Surrogate-model predictions

We ran ML-estimated HSE on the Mo–Be complex (Mo_Ce–Be_Ce) in ceria (CeO2) (Fm-3m) and found that its E_b (positive = bound) for Be_Ce⁰ + Mo_Ce²⁺ → (Be_Ce-Mo_Ce)²⁺ is 0.7 eV.
We ran estimated HSE on S on O's site next to interstitial N in wurtzite ZnO (P63mc) and found that its E_b (positive = bound) for S_O⁰ + N_i²⁺ → (S_O-N_i)²⁺ is 0.29 eV.
When the Ti–N complex (Ti_In–N_O) in bixbyite In2O3 (Ia-3) is calculated with ML-predicted HSE, the E_b (positive = bound) for neutral defects is 1.24 eV.
When the Mo–La complex (Mo_Ga–La_Ga) in monoclinic Ga2O3 is calculated with ML-estimated HSE, the E_b (positive = bound) for Fermi energy at mid-gap is 0.11 eV.